Surrogate-model predictions for possibly hypothetical materials

Calculations on a (110)-oriented surface of ZrTiCu in P4/nmm, #129 with an ML model of the study of adsorption in HSE06+D4 (starting from r²SCAN's structures) yield an O* adsorption energy ΔE_ads (hybrid DFT, HSE06+D4) of -3.47 eV.
With ML-BEEF-vdW, on RPBE's structures, we obtain for a (10-12)-oriented surface of HfTi₃In₄ in P6₃/mmc, #194 an OOH adsorption energy (BEEF-vdW) of 1.83 eV.
With ML-RPBE, we obtain for a (110)-oriented surface of Ta₄CuC in P2/m, #10 a RPBE adsorption energy of N of -2.43 eV.
With ML-r2SCAN meta-GGA, we obtain for the (100) surface of Zr5Al13Ge2 in I-4 an E_ads(H) from r2SCAN of -0.63 eV.
Calculations on a (0001)-oriented surface of YHfPd₂ in R-3m, #166 with an ML model of the study of adsorption in HSE06+D4 (starting from r²SCAN's structures) yield a Cl* adsorption energy ΔE_ads (hybrid DFT, HSE06+D4) of -3.05 eV.
Calculations on the (0001) surface of Pd3Rh in P63/mmc with ML-RPBE yield a RPBE adsorption energy of O of 1.01 eV.
Calculations on a (100)-oriented surface of CaAc₂CoS₅ in I4/mcm, #140 with ML-RPBE yield a RPBE adsorption energy of O of 0.74 eV.
With an ML model of the study of adsorption in HSE06 (starting from r²SCAN+rVV10's structures), we obtain for the (105) surface of AgScHfS4 in Imma a HSE06 adsorption energy of H of 0.19 eV.